Estimates for ideal, clean interfaces

When the hexagonal cobalt(10-10)/orthorhombic ZrPtGe(100) interface is calculated with estimated r2SCAN+rVV10, the interfacial work of separation is 3.98 J m-2.
When Pm-3n W(100) on P213 PdGa(100) is calculated with estimated r2SCAN+rVV10, the interfacial work of separation is 4.2 J m-2.
When the tetragonal ditantalum boride (101)/tetragonal tin(100) interface is calculated with estimated r2SCAN+rVV10, the interfacial work of separation is 3.09 J m-2.
We ran estimated r2SCAN+rVV10 on the cubic yttrium antimonide (100)/chalcopyrite magnesium germanium arsenide (001) interface (remark: this method failed a lab check: work of separation) and found that its interfacial work of separation is 1.04 J m-2.
We ran estimated r2SCAN+rVV10 on the body-centered tetragonal indium(110)/tetragonal silver gallium sulfide (110) interface (remark: this method failed a lab check: work of separation) and found that its interfacial work of separation is 0.68 J m-2.
We ran estimated r2SCAN+rVV10 on the cubic cadmium sulfide (110)/tin selenide (010) [Cmcm] interface and found that its interfacial work of separation is 0.37 J m-2.
When the tetragonal Ba2OTe(001)/tetragonal AgLaOS(001) interface is calculated with estimated r2SCAN+rVV10, the interfacial work of separation is 0.91 J m-2.
When the tetragonal NbPd3(112)/spinel cobalt(II,III) oxide (111) interface is calculated with estimated r2SCAN+rVV10 (remark: this method failed a lab check: work of separation), the interfacial work of separation is 3.12 J m-2.
We ran estimated r2SCAN+rVV10 on the cubic ScPt(110)/tetragonal Ta2Ni(211) interface and found that its interfacial work of separation is 3.62 J m-2.
When the trigonal SrMg2As2(10-11)/olivine-type calcium orthogermanate (100) interface is calculated with estimated r2SCAN+rVV10, the interfacial work of separation is 0.89 J m-2.
When the rhombohedral antimony telluride (0001)/cubic zinc sulfide (110) interface is calculated with estimated r2SCAN+rVV10, the interfacial work of separation is 0.27 J m-2.
When the cubic hafnium nitride (100)/tetragonal manganese aluminum (001) interface is calculated with estimated r2SCAN+rVV10, the interfacial work of separation is 2.81 J m-2.
We ran estimated r2SCAN+rVV10 on the cubic FeNi3(100)/tetragonal Na2HgO2(001) interface (remark: this method failed a lab check: work of separation) and found that its interfacial work of separation is 0.44 J m-2.
We ran estimated r2SCAN+rVV10 on barium(110) deposited on molybdenum mononitride (0001) (remark: this method has passed no lab check, and failed one on pairs that react) and found that its interfacial work of separation is 2.67 J m-2.
We ran estimated r2SCAN+rVV10 on the hexagonal dysprosium(10-10)/tetragonal Hf2Ge(112) interface and found that its interfacial work of separation is 2.78 J m-2.
When the bcc lithium(110)/cubic TmAu(110) interface is calculated with estimated r2SCAN+rVV10, the interfacial work of separation is 1.64 J m-2.
When the rhombohedral PtTe(0001)/rhombohedral Ba2BiSbO6(0001) interface is calculated with estimated r2SCAN+rVV10 (remark: this method failed a lab check: work of separation), the interfacial work of separation is 0.39 J m-2.
We ran estimated r2SCAN+rVV10 on the hcp lutetium(10-10)/tetragonal dihafnium silicide (001) interface and found that its interfacial work of separation is 3.34 J m-2.
We ran estimated r2SCAN+rVV10 on ruthenium(0001) deposited on potassium chloride (001) (remark: this method failed a lab check: a work of adhesion's change between two substrates) and found that its interfacial work of separation is 0.49 J m-2.
We ran estimated r2SCAN+rVV10 on Fm-3m SrCl2(111) on F-43m CdS(100) and found that its interfacial work of separation is 0.33 J m-2.
We ran estimated r2SCAN+rVV10 on cerium(001) deposited on molybdenum monocarbide (10−11) (remark: this method has passed no lab check, and failed one on pairs that react) and found that its interfacial work of separation is 3.48 J m-2.
We ran estimated r2SCAN+rVV10 on the cubic ScPt(110)/fluorite-type nickel disilicide (110) interface and found that its interfacial work of separation is 2.55 J m-2.
When Fm-3m Cu(111) on R-3 CaPtF6(11-20) is calculated with estimated r2SCAN+rVV10 (remark: this method failed a lab check: work of separation), the interfacial work of separation is 0.99 J m-2.
We ran estimated r2SCAN+rVV10 on the tetragonal molybdenum dioxide (100)/orthorhombic SrSn(010) interface and found that its interfacial work of separation is 1.51 J m-2.